Estimates, from a fitted model

# ML-estimated static relative permittivity; ML-estimated bulk modulus [GPa]
Ca<sub>1.9</sub>Sr<sub>0.1</sub>InTaMo<sub>0.02</sub>O<sub>6.06</sub> 25, 161
NaNbGeN<sub>2</sub>O<sub>8</sub> 10, 37.7
Mg4BaO8Au2 10, 110
SrHf<sub>0.8</sub>Ti<sub>0.2</sub>O<sub>3</sub> 40, 157
Gd<sub>2</sub>NiO<sub>4</sub> 23, 149
HfYb<sub>2</sub>MgN<sub>4</sub> 31, 181
Ba<sub>2</sub>ZnSi<sub>2</sub>S<sub>7</sub> 9, 43.0
Sr<sub>2</sub>EuNbO<sub>6</sub> 32, 132
P0.94Se0.06 (Cmce) 10, 21.2
Sr2PrNbO6 33, 130
B0.95Al0.05P 9, 161
SrHoO<sub>3</sub> (P6<sub>3</sub>cm) 17, 115
RbSr2Sb3O10 14, 121
NiTePb<sub>2</sub>O<sub>6</sub> 34, 120
Ca<sub>4</sub>BiP<sub>3</sub>O<sub>10</sub> (Cm) 12, 75
Y<sub>0.82</sub>VBi<sub>0.18</sub>O<sub>4</sub> 15, 130
CuTiTa<sub>2</sub>O<sub>8</sub> 35, 178
SnS<sub>0.89</sub>Te<sub>1.11</sub> 20, 29.7
Sr3Zr3V2O14 23, 98
BaSrHfIrO<sub>6</sub> 20, 167
SmTiSbO<sub>6</sub> 21, 145
Ba3NdRhO6 18, 106
SrAg<sub>0.15</sub>Na<sub>0.85</sub>Mn<sub>3</sub>O<sub>12</sub> 9, 32.1
BaNb<sub>0.02</sub>I<sub>0.98</sub>F 9, 34.5